Surrogate-model predictions for materials that may not exist (not simulated directly).

| crystal | space group | case | theory | remark | transition level above valence band (0/-1) [eV] |
|---|---|---|---|---|---|
| Ba5Ti12GeO31 | P-3m1 | Ba on Ge's site | ML-DD-RSH-CAM | further charges may be stable | 2.02 |